Rough figures, taken from calculations and perturbed at random

crystal	space group	case	method	remark	result
wurtzite GaN	-	first-neighbour pair formed by the Li-on-Ga substitution and Cd at a site normally held by Ga	approximate HSE06	the host may rearrange around Cd_Ga–Li_Ga(0)	energy of the 0/-2 transition above the valence band top 0.58 eV
monoclinic ZrO2	P21/c	substitutional C on the O sublattice next to substitutional La on the Zr sublattice	approximate HSE06	-	transition level above valence band (-1/-3) 3.38 eV
HfO2	Pca21	Sr in place of one Hf atom	approximate HSE06	-	thermodynamic 0/-2 level above the valence band 0.76 eV
α-Al2O3	R-3c	N on O's site next to Si on Al's site	approximate HSE06	-	+2/+1 charge-state transition energy above the VBM 0.89 eV
wurtzite AlN	-	interstitial H beside a missing N atom	approximate HSE06	the atom fills the vacancy	location of ε(+2/0) above the valence band edge 2.89 eV
c-In2O3	-	nearest-neighbor pair of a C atom occupying an O site and Al substituting for In	approximate HSE06	Al_In–C_O(+6) may not be converged	transition level above valence band (+6/+4) 1.77 eV
hexagonal La2O3	-	O_i defect next to Al at a site normally held by La	approximate HSE06	-	(+1/0) level measured from the valence band maximum 0.72 eV
4H-SiC	-	Cl atom occupying a C site next to an extra, interstitial N atom	approximate HSE06	Cl_C–N_i(+2) is lower with its parts further apart	transition level above valence band (+2/0) 1.51 eV
β-Ga2O3	-	F on O's site next to Fe on Ga's site	approximate HSE06	-	+1/0 level relative to the VBM 2.89 eV
α-quartz SiO2	P3221	single O vacancy adjacent to a single Sn atom replacing Si	approximate HSE06	-	transition level above valence band (0/-1) 6.54 eV
β-Si3N4	P63/m	Al_Si-Mg_Si pair	approximate HSE06	-	transition level for -1/-2 relative to the VBM 1.59 eV